Provenance: each value below was estimated by a machine-learned model emulating the named method, and none was calculated or measured. Some random noise has been added.

Note that the estimated HSE06 binding energy (positive if they attract) (between neutral defects) for a defect pair of interstitial silver and arsenic-site bromine in cubic BAs is 1.77 eV.
In the case of the Zr_i-Nb_Mo associate in 2H-molybdenum disulfide, the pair binding energy (neutral pair from neutral constituents, positive means attraction) from estimated HSE06 is 1.7 eV.
Evaluating the relaxed separation work (lower of the values for leaving the impurity on the film or on the substrate) for iridium(111) deposited over 7.5e14 atoms/cm² of boron on yttrium tantalate (010) (M′-fergusonite structure) (remark: not checked against measurements) with estimated r2SCAN gives 1.7 J/m².
Estimated r2SCAN puts the separation energy per unit area (after relaxation, impurity kept on the side that minimizes the energy) for cobalt(0001) on titanium carbide (110) (rock salt structure) with fluorine at a dose of 1.1e15 cm^-2 where the two meet (remark: not checked against measurements) at 1.71 J/m².
With exchange and correlation described by estimated r2SCAN, the bulk-to-interface transfer energy (dopant energy at the best interface site minus that in the semiconductor) for europium disilicide on SiGe(100) with an extra palladium atom between lattice sites at the interface (remark: an idealized interface) is -2.0 eV.
